Estimates, from a fitted model

# ML-estimated thermal conductivity λ [W/m·K]; ML-estimated formation enthalpy [eV per atom]; ML-estimated melting point [K]; ML-estimated Hill shear modulus [GPa]; ML-estimated Debye θ [K]
Ce4Ir3O12: 3.3 -2.5 1900 62 369
Cd0.98Be0.02Te [F-43m, #216]: 3.3 -0.49 1300 14 159
Cd2Si: 7.4 0.02 850 33 273
In0.69Ga0.31N [P63mc]: 32 -0.26 1700 70 442
Cs2.9Rb0.1Bi2I6Cl3: 0.20 -1.2 850 6.9 117
Na5HfP3: 1.9 -0.71 1200 20 303
K2TiSe3: 1.0 -1.4 1100 11 184
ZrN0.273C0.637: 37 -1.4 3300 170 671
Tl3Mn2Cr2I6F13: 0.77 -1.9 750 11 161
YbMg2O2: 3.4 -2.5 1900 63 452
Al0.76In0.24As: 11 -0.51 1600 38 342
Co8.5Fe0.5S8: 7.5 -0.50 1500 61 424
Sr2Fe3Pd7O14: 4.2 -1.4 1600 57 383
Cu3NbS3.91Se0.09: 3.8 -0.71 1400 25 289
Pb2Pt3Se2: 4.1 -0.35 1100 24 155
SnPbSe2 [Pnma, #62]: 0.63 -0.46 1100 20 174
CeFe4Sn12: 5.0 -0.15 1100 45 266
O0.7Se0.3: 2.0 -0.66 420 11 218
Mn3As3Ir2: 7.2 -0.35 1500 62 296
Yb3Sc5S12: 2.0 -2.2 1800 37 325
SrMg(CO3)2: 3.1 -2.4 1300 40 492
ZnLa2S4: 1.4 -2.0 1700 31 282
CaP2Ga2: 6.9 -0.8 1500 49 393
Li2PtSe3: 1.6 -0.80 990 19 212